Estimates, from a fitted model

Each compound, then its ML-estimated average atomic volume [Å³]
cesium manganese gallium telluride (CsMnGaTe₃) [C2/c, no. 15] = 36.4
silver indium tin telluride (Ag₂In₂SnTe₆) = 32.1
C₆Cs₂Ge₆MnNa = 22.2
Cs₃LiNa₂O₆Te [Cc, no. 9] = 17.97
In2Bi(PO4)3 = 13.11
OsGe2 = 15.52
F₆Mg₂OTi = 11.53
Cl₂NiO₁₀Se₄Sr₂ = 16.31
Ba₄Br₂Co₆O₁₄Te₅ = 18.53
Pb₀.₉Sr₀.₄₇₅Sn₀.₁Ge₀.₅₂₅O₃ = 15.28
MoN₂Sc = 10.41
CuC₂O₂N₇.₉₂S₀.₀₈H₄ [P1̄, no. 2] = 10.54
barium calcium iron nitride (BaCa₄Fe₂N₄) [P4/ncc, no. 130] = 19.09
rubidium erbium fluoride (Rb₃Er₂F₉) = 18.21
CdCl₃O₂ = 22.0
Ce₂Ni₅Pt₄ intermetallic [C2/m, no. 12] = 15.85